At the ML-r2SCAN meta-GGA level, monoclinic Sr₂O₃H₂(001) surface [C2/m] shows a valence band maximum below the vacuum level of 4.3 eV.
According to ML-r2SCAN meta-GGA, PdTi on amorphous ZrO2 with 2 O/nm² between them (remark: a learned potential made the glass) has an unrelaxed work of adhesion of 3.8 J m⁻².